{"formula": "CaAg3Zn8", "sg": "#156", "xc": "ML-r2SCAN", "predicted band gap [eV]": 0.00}
{"formula": "MnAsO4", "sg": "#15", "xc": "ML-r2SCAN", "predicted band gap [eV]": 1.28}